Neural-network predictions for possibly hypothetical materials (not first-principles results).

Task: estimate the ML-r²SCAN+rVV10 result for glassy Zr0.81Si0.12Sc0.07O1.965 (remark: a learned potential made the glass).
Answer: elastic modulus 131 GPa